A machine-learned model estimated all of the following values to approximate the stated functional; they are not calculations or measurements. Some random noise has been added.

System: a single Te atom replacing S directly beside F occupying one S site in monolayer MoS2 (remark: all defects neutral); functional: surrogate HSE06; pairwise binding energy: 0.34 eV.
Modelling a vacancy decorated with one P and two Ge on adjacent substitutional sites in silicon (remark: all defects neutral) with surrogate HSE06, one finds that the overall binding energy is 2.65 eV.
This section concerns a pair of adjacent defects in zinc-blende ZnS comprising a single Bi atom replacing S and the Li_i defect (remark: all defects neutral), whose defect-pair binding energy in surrogate HSE06 is 2.7 eV.
Checked the surrogate HSE06 defect-pair binding energy (all species neutral, positive for attraction) for vanadium at a site normally held by Si paired with a substitutional Y atom at nearest-neighbour distance in Si and got 3.61 eV.
The surrogate HSE06 prediction for the neutral binding energy (referenced to the two isolated neutral defects, positive if pairing is favoured) of Cr on the Si sublattice and substitutional Cu on the Ge site in adjacent positions in the SiGe, ordered as zinc blende (the real alloy is random) lattice is 0.5 eV.
As for substitutional S on the O site with one N atom in an interstitial position as its nearest neighbour in hafnon, HfSiO4 (remark: all defects neutral), the defect-pair binding energy with surrogate HSE06 comes out at 0.2 eV.
Next is a single In atom replacing Si at the boundary between Si(001) and a film of Pd2As (remark: an idealized interface), where surrogate r2SCAN puts the interface segregation energy (lowest-energy interface site minus semiconductor bulk site) at -1.58 eV.
In this work, the interface segregation energy (lowest-energy interface site minus semiconductor bulk site) for the S-on-Si substitution at the plane of contact between YGe (CrB type) and SiGe(001) (remark: an idealized interface) at the surrogate r2SCAN level is -2.7 eV.
Modelling Se occupying one Ge site at the interface of Ge(001) with an overlayer of TiAl2 (relaxed from COD 1528043) (remark: an idealized interface) with surrogate r2SCAN, one finds that the interfacial segregation energy (energy at the preferred interface site, taking the semiconductor interior as zero) is about -2.5 eV.
What does surrogate r2SCAN+rVV10 give for the interfacial work of separation of Bi(0001)/SiO2(110) (rutile structure) with 1.2e15 atoms/cm² of S between film and substrate (remark: this method failed a lab check: a work of adhesion's change between two substrates)? about 0.3 J/m².
We consider Sn(100) on Ni2Si(210) (Co2Si structure) with 12.1 B atoms per square nanometre where the two meet (remark: not checked against measurements), for which the surrogate r2SCAN relaxed separation work is 0.84 J/m2.
